A fitted model's guesses (not calculations).

Formula, Space group, System, Method, Remark, Result
RaSn(BO3)2, No. 148, "Be-for-B substitution (BeB), defect formation energy minimized over growth conditions", ML-r²SCAN with HSE06 band edges, further charges may be stable, midgap formation energy 0.89 eV
ordered AlSb0.5As0.5, No. 115, "Ge-for-As substitution (GeAs), defect formation energy minimized over growth conditions", ML-r²SCAN+rVV10 with HSE06 band edges, further charges may be stable, midgap formation energy 0.25 eV
Si, No. 227, "substitutional Ga dopant (GaSi), defect formation energy minimized over growth conditions", ML-r²SCAN with HSE06 band edges, further charges may be stable, midgap formation energy 0.54 eV
Ca5Sn2As6, Pbam, "interstitial As, in the growth that favours it most", ML-r²SCAN+rVV10 with HSE06 band edges, further charges may be stable, midgap formation energy 1.33 eV
Ca3Ga4O9, Cmm2, interstitial Co, "an ML model of the study of a defect (r²SCAN, against HSE06's band edges)", further charges may be stable, defect formation energy at mid-gap under the most favorable growth conditions 0.79 eV
K4P2O7, No. 194, "F-for-O substitution (FO), defect formation energy minimized over growth conditions", ML-r²SCAN with HSE06 band edges, further charges may be stable, midgap formation energy 0.96 eV
Al2GeTe, No. 122, Zn-for-Al substitution (ZnAl), "an ML model of the study of a defect (r²SCAN, against HSE06's band edges)", further charges may be stable, defect formation energy at mid-gap under the most favorable growth conditions 0.43 eV
Be6C2O3, No. 167, "Mg-for-C substitution (MgC), defect formation energy minimized over growth conditions", ML-r²SCAN with HSE06 band edges, further charges may be stable, midgap formation energy 4.98 eV
SrCa(CO3)2, No. 26, "N-for-O substitution (NO), defect formation energy minimized over growth conditions", ML-r²SCAN with HSE06 band edges, further charges may be stable, midgap formation energy 2.00 eV
ordered Cd0.5Zn0.5Te, No. 122, I-for-Te substitution (ITe), "an ML model of the study of a defect (r²SCAN+rVV10, against HSE06's band edges)", further charges may be stable, defect formation energy at mid-gap under the most favorable growth conditions 0.44 eV
CaMgP2O7, No. 2, "Tl-for-Ca substitution (TlCa), defect formation energy minimized over growth conditions", ML-r²SCAN with HSE06 band edges, further charges may be stable, midgap formation energy 0.40 eV
Ba3Al3As5, No. 167, "C-for-As substitution (CAs), defect formation energy minimized over growth conditions", ML-r²SCAN+rVV10 with HSE06 band edges, further charges may be stable, midgap formation energy 1.63 eV